These calculated values have been blurred a little, so none is exact.

Within approximate r2SCAN with HSE06 band edges, the Φ$_{Bp}$ for crystalline Zr3NbN4 on amorphous HfO2 (remark: a learned potential made the glass; doubtful) comes to 3.9 eV.
Applied to migration of the Si$_{Ag}$–V$_{Ag}$ pair in Ag, approximate r2SCAN gives the vacancy formation energy (VFE) as about 0.65 eV.
If approximate r2SCAN is used for interstitial potassium (K$_{i}$) diffusion in β-Ga$_{2}$O$_{3}$ (charge state +1), the resulting upper-bound migration barrier for 3D percolation is 1.76 eV.
For a system consisting of He migration by the interstitial mechanism in C (Fd-3m, diamond-cubic, charge 0), the approximate HSE06 E$_{m}$ (3D) is about 2.64 eV.
Q: What is the approximate r2SCAN complex binding energy (isolated defects minus complex) for N$_{O}^{0}$ + Si$_{Ge}^{0}$ → (N$_{O}$–Si$_{Ge}$)$^{0}$ for N on O's site next to Si on Ge's site in alpha-quartz GeO2 (P3121)? A: about -0.57 eV.
Note that the approximate r2SCAN diffusion activation energy for migration of the Ru$_{Rh}$–V$_{Rh}$ pair in Rh is 4.20 eV.
Based on approximate r2SCAN, the E(solute at interface) − E(solute in bulk In$_{0.25}$Ga$_{0.75}$As) for the Se-on-As substitutional defect at the interface of In$_{0.25}$Ga$_{0.75}$As on (001)-oriented GaAs (1.56×10¹⁴ cm⁻²) is estimated at 0.0 eV.
